Surrogate-model predictions

Task: estimate the estimated HSE06 result for substitutional Ta on the La site immediately neighbouring the Zr-on-La substitution in rhombohedral LaAlO3 [R-3c] (remark: shallow levels aren't counted).
Answer: +2/+1 thermodynamic level (from VBM) 4.37 eV

Q: What does estimated HSE06 give for a nearest-neighbor pair of substitutional Se on the N sublattice and substitutional Fe on the Al sublattice in 2H-AlN?
A: The binding energy (Fermi level at mid-gap) is 0.63 eV.

Q: What does surrogate HSE06 give for P substituting for Mo next to Co at an interstitial site in bulk 2H-MoS2?
A: The neutral binding energy is 1.69 eV.

Q: What does ML-HSE06 give for the K interstitial and As on the Be sublattice side by side in wurtzite BeO [P63mc]?
A: The reaction energy gain for As_Be(-1) + K_i(+1) → As_Be–K_i(0) is 1.28 eV.

Task: estimate the estimated HSE06 result for B on the Zn sublattice and the Zn_i defect on neighbouring sites in ZnTe [F-43m].
Answer: binding energy of the +3 complex -0.37 eV

Q: What does ML-predicted HSE06 give for Si occupying one Zr site in the first coordination shell of a single B atom replacing Zr in monoclinic ZrO2 [P21/c] (remark: shallow levels aren't counted)?
A: The thermodynamic +3/+2 level above the valence band is 0.24 eV.

Task: estimate the surrogate HSE06 result for the Zn_In substitutional defect adjacent to Y substituting for In in bixbyite In2O3.
Answer: energy gain upon Y_In(0) + Zn_In(0) → Y_In–Zn_In(0) 0.16 eV

Task: estimate the estimated HSE06 result for the Al_Si-Ca_Si complex in orthorhombic Si2N2O.
Answer: energy gain upon Al_Si(-1) + Ca_Si(-1) → Al_Si–Ca_Si(-2) -0.31 eV

Task: estimate the estimated HSE06 result for the 1NN complex of substitutional S on the O site with C on the O sublattice in A-type La2O3.
Answer: binding energy (positive if they attract) (C_O(0) + S_O(0) → C_O–S_O(0)) 1.29 eV

Task: estimate the estimated HSE06 result for the nearest-neighbour pair of the W_Hf substitutional defect and a single Ti atom replacing Hf in baddeleyite-type HfO2 (remark: shallow levels aren't counted).
Answer: transition level above valence band (+1/0) 3.45 eV

Task: estimate the surrogate HSE06 result for B on C's site next to interstitial H in C [Fd-3m].
Answer: binding energy (positive if they attract) (between neutral defects) 3.61 eV

Q: What does ML-estimated HSE06 give for one Co atom in an interstitial position next to the Na-on-Ca substitution in fluorite CaF2?
A: The binding energy associated with Na_Ca(-1) + Co_i(-1) → Na_Ca–Co_i(-2) is -0.23 eV.

Task: estimate the estimated HSE06 result for the Zn_Ge substitutional defect directly beside Zn at a site normally held by Ge in diamond-cubic Ge [Fd-3m].
Answer: energy lowering upon pairing, Zn_Ge(-2) + Zn_Ge(-2) + 3 h⁺ → Zn_Ge–Zn_Ge(-1) -0.11 eV

Q: What does surrogate r2SCAN give for the Co interstitial in charge state +2 in LiTaO3 [R3c] (rhombohedral)?
A: The diffusion barrier is 1.43 eV.

Q: What does ML-HSE06 give for the F_O-Co_i complex in anatase TiO2?
A: The binding energy for E_F pinned at the host's own trapped hole's level is -0.33 eV.

Task: estimate the ML-predicted hybrid DFT (HSE06) result for a pair made of a vanadium interstitial defect and a titanium dopant on a gallium site in β-Ga₂O₃ (remark: shallow levels aren't counted).
Answer: (2+/1+) level relative to the valence band maximum 3.2 eV